Output of a DFT surrogate for materials that may not exist (not first-principles results):

With ML-HSE06+D3, we obtain for a neutral Te monovacancy in YAlTe₃ (Pnnm, #58) (Te-rich) an E_form of 2.84 eV. With ML-r2SCAN meta-GGA, we obtain for a neutral Ir monovacancy in La₃MnNi₉Ir (I4mm, #107) (Ir-rich) an E_form of 1.65 eV.